Estimated by a model fitted to DFT

At the estimated r2SCAN+rVV10 level, the Fd-3m ZrW2(110)/P4/mmm NbIr(110) interface shows a work of separation W_sep of 5.21 J/m2.
At the estimated r2SCAN+rVV10 level, Nb(110) on HfGeO4(112) (scheelite structure) (remark: this method failed a lab check: a work of adhesion's change between two substrates) shows a work of separation W_sep of 3.09 J/m2.
According to estimated r2SCAN+rVV10, Pm-3m LaSn3(110) on Cmcm TaB(010) has a work of separation W_sep of 3.25 J/m2.
At the estimated r2SCAN+rVV10 level, the Pnma NiSi(001)/F-43m AlAs(110) interface (remark: this method failed a lab check: work of separation) shows a work of separation W_sep of 1.56 J/m2.
According to estimated r2SCAN+rVV10, Fm-3m HfN(100) on P6/mmm BaAg5(10-10) has a work of separation W_sep of 1.7 J/m2.
At the estimated r2SCAN+rVV10 level, the Pnma ZrGe(010)/I4/mmm SrGa4(101) interface shows a work of separation W_sep of 1.83 J/m2.
According to estimated r2SCAN+rVV10, the Pbca HfO2(001)/P42/nmc ZrO2(100) interface has a work of separation W_sep of 2.12 J/m2.
According to estimated r2SCAN+rVV10, the P-62m Pd2Si(11-21)/Pm-3m SrHg(111) interface has a work of separation W_sep of 1.89 J/m2.
According to estimated r2SCAN+rVV10, the Cmc21 Sr2Nb2O7(010)/Pn-3m Ag2O(110) interface has a work of separation W_sep of 1.02 J/m2.
According to estimated r2SCAN+rVV10, the P63mc InN(10-10)/Pnma SrZrO3(010) interface has a work of separation W_sep of 1.3 J/m2.
At the estimated r2SCAN+rVV10 level, the P63/mmc Ru(0001)/I4/mmm La2BiO2(101) interface shows a work of separation W_sep of 2.21 J/m2.
According to estimated r2SCAN+rVV10, the P-421c Pd4S(100)/Pnma LaCrO3(100) interface (remark: this method failed a lab check: work of separation) has a work of separation W_sep of 1.66 J/m2.